Within ML-r2SCAN and r2SCAN+rVV10, Zn2InSn3O3F7 (Pbcm) is found to have a high-frequency relative permittivity of 3.66.

Ba4OS3 (No. 47) was studied in ML-r2SCAN and r2SCAN+rVV10, where its high-frequency relative permittivity equals 4.36.

BaTiWO6 (No. 149) was studied in ML-HSE06, where its high-frequency relative permittivity equals 3.90.

ordered Mg0.5Zn0.5Se (No. 122) was studied in ML-r2SCAN and r2SCAN+rVV10, where its high-frequency relative permittivity equals 5.16.

Within ML-r2SCAN+rVV10 and HSE06, MgCr2Se4 (Iba2) is found to have a high-frequency relative permittivity of 8.1.

Within ML-r2SCANh, C14H15N5O (P-1) is found to have a high-frequency relative permittivity of 2.88.

Within ML-r2SCAN, Li4TaH9 (No. 146) is found to have an ε_elec from r2SCAN of 3.64.

Gd4Ga2S9 (No. 14) was studied in ML-r2SCAN and HSE06, where its high-frequency relative permittivity equals 6.28.

Within ML-r2SCAN and r2SCAN+rVV10, NiP2Se6 (No. 5) is found to have a high-frequency relative permittivity of 17.2.

Within ML-HSE06, Sr2HfZrN4 (No. 99) is found to have a high-frequency relative permittivity of 5.88.

Cs2Pd3Se4 (Fmmm) was studied in ML-r2SCAN and r2SCAN+rVV10, where its high-frequency relative permittivity equals 6.92.

Zr3NbBiPbO10 (No. 1) was studied in ML-HSE06, where its high-frequency relative permittivity equals 5.49.

MgPdMoO6 (No. 1) was studied in ML-HSE06, where its high-frequency relative permittivity equals 6.02.

Within ML-HSE06, Ge4Si5O18 (No. 128) is found to have a high-frequency relative permittivity of 2.89.

BaZr2O5 (C2/c) was studied in ML-HSE06, where its high-frequency relative permittivity equals 3.95.

Within ML-r2SCAN, CuAlSiO4 (No. 161) is found to have a high-frequency relative permittivity of 2.56.